Machine-learning estimates, not calculations

estimated r²SCAN+rVV10 gives fluorite-type PtIn2(111)/β-Ta2N(0001) a work per unit area to separate the interface into two free surfaces of 2.99 J m⁻².
estimated r²SCAN+rVV10 gives tetragonal Hf2Ge(101)/cubic LuS(100) a work per unit area to separate the interface into two free surfaces of 1.7 J m⁻².
estimated r²SCAN+rVV10 gives cubic LaCd(110)/rhombohedral Sb(0001) a work per unit area to separate the interface into two free surfaces of 1.21 J m⁻².
estimated r²SCAN+rVV10 predicts that hexagonal Hf(10-11)/orthorhombic YCuS2(100) (remark: this method failed a lab check: work of separation) has a work per unit area to separate the interface into two free surfaces of 1.85 J m⁻².
estimated r²SCAN+rVV10 gives Ta(110) on Al2SiO5(001) (andalusite structure) (remark: this method failed a lab check: a work of adhesion's change between two substrates) a reversible work per unit area to separate the interface into two free surfaces of 1.61 J m⁻².
estimated r²SCAN+rVV10 gives fcc Pd(100)/rock-salt TbN(100) (remark: this method failed a lab check: work of separation) a work per unit area to separate the interface into two free surfaces of 2.48 J m⁻².
estimated r²SCAN+rVV10 predicts that monoclinic Ni3Sn4(20-1)/rhombohedral RbLuSe2(0001) (remark: this method failed a lab check: work of separation) has a work per unit area to separate the interface into two free surfaces of 0.47 J m⁻².
estimated r²SCAN+rVV10 gives L21 Co2MnAl(110)/tetragonal CuGaS2(101) (remark: this method failed a lab check: work of separation) a work per unit area to separate the interface into two free surfaces of 1.81 J m⁻².
estimated r²SCAN+rVV10 gives orthorhombic IrSi(010)/orthorhombic Pd7Se4(110) a work per unit area to separate the interface into two free surfaces of 2.82 J m⁻².
estimated r²SCAN+rVV10 predicts that orthorhombic Y3Ge5(001)/tetragonal BaTiO3(100) (remark: this method failed a lab check: work of separation) has a work per unit area to separate the interface into two free surfaces of 1.26 J m⁻².
estimated r²SCAN+rVV10 predicts that hexagonal CaIn2P2(0001)/monoclinic As2Te3(100) has a work per unit area to separate the interface into two free surfaces of 0.97 J m⁻².
estimated r²SCAN+rVV10 gives the C-ended tungsten carbide-structured WC(0001)–Ir(001) interface (remark: this method has passed no lab check, and failed one on pairs that react) a reversible work per unit area to separate the interface into two free surfaces of 6.07 J m⁻².
estimated r²SCAN+rVV10 predicts that B2 TiTc(111)/hexagonal TaB2(10-11) has a work per unit area to separate the interface into two free surfaces of 4.05 J m⁻².
estimated r²SCAN+rVV10 predicts that Cmc21 Sr2Nb2O7(010) on P-4m2 Ga2AsP(112) [zincblende (110)] has a work per unit area to separate the interface into two free surfaces of 0.92 J m⁻².